Estimates for ideal, clean interfaces

1. P6/mmm LaCu2(10-11) on P63/mmc AuSn(10-11): ML-r2SCAN+rVV10 ideal work of separation 2.2 J/m2
2. hexagonal TiSe(10-10)/monoclinic Nb2Se3(10-1): ML-r2SCAN+rVV10 ideal work of separation 0.4 J/m2
3. hexagonal Ta2AlC(0001)/P-AuBr(001): ML-r2SCAN+rVV10 (remark: this method failed a lab check: work of separation) ideal work of separation 1.84 J/m2
4. Fd-3m SrPd2(100) on Im-3m W(100): ML-r2SCAN+rVV10 ideal work of separation 3.61 J/m2
5. Fm-3m NbC(100) on Cmcm FeAl6(001): ML-r2SCAN+rVV10 ideal work of separation 2.02 J/m2
6. TiO2(110) (P4_2/mnm)/orthorhombic K2Se3(110): ML-r2SCAN+rVV10 ideal work of separation 0.45 J/m2
7. hexagonal MgB2(10-11)/rhombohedral RbSmO2(0001): ML-r2SCAN+rVV10 (remark: this method failed a lab check: work of separation) ideal work of separation 0.34 J/m2
8. Fm-3m Cs2TeCl6(110) on Pnma Sr3GeO(100): ML-r2SCAN+rVV10 ideal work of separation 1.43 J/m2
9. tetragonal Ti5Se4(100)/α-Pt2Si(112): ML-r2SCAN+rVV10 ideal work of separation 1.33 J/m2
10. cubic YSe(100)/rhombohedral NiS(10-11): ML-r2SCAN+rVV10 ideal work of separation 1.97 J/m2
11. orthorhombic Ag3Sn(100)/orthorhombic Ag2SO4(001): ML-r2SCAN+rVV10 (remark: this method failed a lab check: work of separation) ideal work of separation 0.94 J/m2
12. orthorhombic YGe(001)/cubic Ir(110): ML-r2SCAN+rVV10 ideal work of separation 3.97 J/m2
13. trigonal BiPO4(0001)/hexagonal LaSeF(0001): ML-r2SCAN+rVV10 ideal work of separation 1.36 J/m2
14. hexagonal Tc(10-10)/rhombohedral KLaO2(10-14): ML-r2SCAN+rVV10 (remark: this method failed a lab check: work of separation) ideal work of separation 1.13 J/m2
15. rhombohedral LaCuO2(01-12)/trigonal MgCl2(0001): ML-r2SCAN+rVV10 ideal work of separation 0.28 J/m2
16. cubic LaRh2(110)/tetragonal FeNi(100): ML-r2SCAN+rVV10 ideal work of separation 3.57 J/m2
17. P63/mmc NiAs(10-10) on Im-3m Fe(100): ML-r2SCAN+rVV10 ideal work of separation 2.83 J/m2
18. trigonal CaMg2Bi2(0001)/trigonal BaMg2Sb2(0001): ML-r2SCAN+rVV10 ideal work of separation 1.27 J/m2
19. NaCl-type TbTe(100)/cubic ScAuSn(100): ML-r2SCAN+rVV10 (remark: this method failed a lab check: work of separation) ideal work of separation 1.4 J/m2
20. R-3m RbTbSe2(10-11) on P-3m1 CaCd2P2(10-11): ML-r2SCAN+rVV10 ideal work of separation 0.59 J/m2
21. anti-ThCr2Si2-type Gd2BiO2(103)/fcc Au(100): ML-r2SCAN+rVV10 ideal work of separation 1.45 J/m2
22. K(110)/Ti-terminated 312 MAX-structured Ti3AlC2(0001) interface: ML-r2SCAN+rVV10 (remark: this method has passed no lab check, and failed one on pairs that react) ideal work of separation 0.85 J/m2
23. orthorhombic CoB(210)/orthorhombic Ru2Si(001): ML-r2SCAN+rVV10 ideal work of separation 3.94 J/m2
24. RuAl(110)/Pb-terminated tetragonal perovskite-structured PbTiO3(100) interface: ML-r2SCAN+rVV10 (remark: this method failed a lab check: a work of adhesion's change between two substrates) ideal work of separation 1.23 J/m2